These calculated values have been blurred a little, so none is exact

Calculations on Fe migration by the interstitial mechanism in Si3N4 (P63/m) (β-phase, charge 0, unpaired electrons: 2) with approximate HSE06 hybrid DFT yield an energy barrier for migration along [0 0 1] of 0.59 eV.
With approximate HSE06 hybrid DFT, we obtain for Li at the Mg position complexed with Li at the Mg position in magnesium oxide (MgO) (Fm-3m) a binding energy (positive if bound) for n-type limit, E_F = E_c of -0.68 eV.
Calculations on Si at the La position complexed with Sr at the La position in hexagonal lanthanum oxide (P-3m1) with approximate HSE06 hybrid DFT (remark: the host may rearrange around Si_La–Sr_La(+2); the host may rearrange around Sr_La(+1)) yield a binding energy (positive if bound) for (Si_La-Sr_La)²⁺ from Si_La⁺ + Sr_La⁺ of 1.02 eV.
With approximate HSE06 hybrid DFT, we obtain for vacancy-assisted diffusion of substitutional Mg on Al sites in aluminum nitride (AlN) (P6_3mc) (wurtzite, q=-4) (remark: The guest and the vacancy have formal charges of one sign, so they may repel, and be kept together only by the definition) a 2D migration barrier in the (0 0 1) plane of 3.07 eV.